Estimated by a model fitted to DFT

- InP [F-43m, No. 216], Zr interstitial migration, zinc-blende, q = 0: ML-DFT-HSE06 migration barrier 1.41 eV
- Cu [Fm-3m, No. 225], vacancy-mediated K diffusion on the Cu sublattice, fcc: ML-estimated DFT-r2SCAN migration barrier 1.24 eV